Estimates for ideal, clean interfaces

According to ML-predicted r²SCAN+rVV10, Fm-3m Al(111) on P-3m1 CaMg2N2(10-11) (remark: this method failed a lab check: work of separation) has a work of separation of 0.98 J/m².
According to ML-predicted r²SCAN+rVV10, P4/mmm FeNi(001)/Fm-3m magnesium oxide (100) (remark: this method failed a lab check: work of separation) has a work of separation of 1.41 J/m².
According to ML-predicted r²SCAN+rVV10, P6/mmm ytterbium disilicide (10-11)/Im-3m chromium(100) has a work of separation of 2.53 J/m².
According to ML-predicted r²SCAN+rVV10, P-6m2 molybdenum monocarbide (10-10)/Fd-3m LaRu₂(111) has a work of separation of 3.7 J/m².
According to ML-predicted r²SCAN+rVV10, Pbcn FeAl₃Si₂(001)/I4/mmm Ba₂ZnN₂(001) (remark: this method failed a lab check: work of separation) has a work of separation of 2.81 J/m².
According to ML-predicted r²SCAN+rVV10, Cmcm CaTi₂O₄(001)/Fm-3m silver(110) has a work of separation of 1.51 J/m².
At the ML-predicted r²SCAN+rVV10 level, R-3m B13C2(01-12) on Pnma Ni3B(010) shows a work of separation of 4.89 J/m².
At the ML-predicted r²SCAN+rVV10 level, Fm-3m Al(100) on P-3m1 Sm2O2S(01-11) (remark: this method failed a lab check: work of separation) shows a work of separation of 1 J/m².
At the ML-predicted r²SCAN+rVV10 level, C2/m tantalum diantimonide (20-1)/P-3m1 zirconium disulfide (0001) (remark: this method failed a lab check: work of separation) shows a work of separation of 0.35 J/m².
According to ML-predicted r²SCAN+rVV10, the molybdenum diboride (01−12) (rhombohedral molybdenum diboride structure)/beryllium(0001) interface (remark: this method has passed no lab check, and failed one on pairs that react) has a work of separation of 3.3 J/m².
According to ML-predicted r²SCAN+rVV10, Fm-3m ScSb(100) on I41/amd Mo2N(100) has a work of separation of 2.26 J/m².
According to ML-predicted r²SCAN+rVV10, the B-terminated magnesium diboride (10−14) (aluminium diboride structure)/Cu₃Au(111) interface (remark: this method has passed no lab check, and failed one on pairs that react) has a work of separation of 2.46 J/m².
According to ML-predicted r²SCAN+rVV10, P-31c Ti₆O(10-10)/P6/mmm tantalum diboride (0001) has a work of separation of 6.77 J/m².
At the ML-predicted r²SCAN+rVV10 level, Fm-3m rubidium bromide (100)/Fm-3m sodium hydride (100) shows a work of separation of 0.2 J/m².
At the ML-predicted r²SCAN+rVV10 level, the magnesium titanate (0001) (ilmenite structure)/palladium(001) interface (remark: this method failed a lab check: a work of adhesion's change between two substrates) shows a work of separation of 1.01 J/m².
At the ML-predicted r²SCAN+rVV10 level, Pm-3m TbMg(100) on I41/amd Sn(101) shows a work of separation of 2.45 J/m².
According to ML-predicted r²SCAN+rVV10, I4/mmm titanium trialuminide (001)/P6₃22 barium aluminate (0001) (remark: this method failed a lab check: work of separation) has a work of separation of 1.58 J/m².
According to ML-predicted r²SCAN+rVV10, P63/mmc Be(0001) on P6/mmm YCu5(10-10) has a work of separation of 2.86 J/m².
At the ML-predicted r²SCAN+rVV10 level, I4/mcm Ta2B(001) on Pm-3m SrTl(100) shows a work of separation of 2.55 J/m².
At the ML-predicted r²SCAN+rVV10 level, Pm-3m HoHg(100) on P-6m2 TaN(10-11) shows a work of separation of 3.63 J/m².
At the ML-predicted r²SCAN+rVV10 level, P-3m1 La2O3(01-11) on P42/mnm TiO2(100) shows a work of separation of 1.32 J/m².
At the ML-predicted r²SCAN+rVV10 level, Pm-3m YbIn(100)/I4/mmm Rb₂HgO₂(001) (remark: this method failed a lab check: work of separation) shows a work of separation of 0.7 J/m².
According to ML-predicted r²SCAN+rVV10, Fddd titanium disilicide (001)/P-6m2 niobium nitride (10-12) has a work of separation of 3.89 J/m².
According to ML-predicted r²SCAN+rVV10, R-3m KErS2(0001) on Cmcm CaSO4(100) has a work of separation of 0.28 J/m².